# Learned estimates of DFT results for possibly hypothetical materials (not simulated directly)

- SrGa₄SiSe₈ (P1): ML-r2SCAN+rVV10 average electron effective mass 0.56 mₑ
- TiAuSn₂ (P3̄m1): ML-DFT (LDA) formation energy per atom -0.24 eV per atom
- Cd₂SiTe₄ (Pc): ML-r2SCAN+rVV10 formation energy per atom -0.31 eV per atom
- Yb₂La₂C₃ (C2/m), (001) surface: ML-DFT (r2SCAN) surface energy γ 0.75 J m⁻²
- GdCl2F (P63/mmc): ML-r2SCAN+rVV10 predicted E_gap 3.84 eV
- YCoS₃ (Pnma), (121) surface: ML-r2SCAN+rVV10 ionization energy 5.59 eV
- TiCoIrSi (F4̄3m): ML-DFT (r2SCAN) predicted E_gap 0.19 eV
- In₀.₄₃₇₅Ga₀.₅₆₂₅As/indium arsenide heterojunction (substrate: InAs(001)): ML-HSE06 with spin–orbit coupling (remark: this method failed a lab check) hole barrier from the first layer into the second layer 0.18 eV